Surrogate-model predictions

TaB2(10-11) (P6/mmm)/CaCO3(10-14) (R-3c) interface by estimated r²SCAN+rVV10 (remark: this method failed a lab check: work of separation) => work of separation per unit area 0.72 J m-2
Pm-3m Ti3AlN(110) on P213 CoSi(100) by estimated r²SCAN+rVV10 => work of separation per unit area 4.03 J m-2